Estimates, from a fitted model

Columns: ML-estimated microhardness [GPa]; ML-estimated Debye temperature [K]; ML-estimated enthalpy of formation from the elements [eV/atom]; ML-estimated thermal conductivity [W/(m K)]; ML-estimated shear modulus [gigapascals]
La2Co4Pd2B 5.6 257 -0.42 7.5 43
TeRh3 3.61 279 -0.17 14 57
TiTaMoRu 8.0 377 -0.42 38 100
TaZrVNb 3.97 228 -0.06 15 37
CaCdBi2 0.92 149 -0.51 20 18
NiFTe 3.16 258 -1.1 20 28
Ho2CoSi2 8.6 378 -0.8 3.0 69
PtSb2S4 1.19 194 -0.36 2.1 16
CaVTiNbHf 2.88 231 0.01 12 31
Zr3Mn2Ag6Cd6Se17 1.53 177 -0.75 0.52 17
NbGd 1.42 208 0.00 16 30
NiGeRh (No. 129) 3.95 335 -0.44 9 61
Co0.9Mn0.1 2.37 441 -0.04 64 80
LuGa12 3.40 267 -0.20 28 33
Ho3VFe 2.74 182 -0.06 1.5 24
La2CeGd2Co4As6 4.88 295 -1.1 1.8 52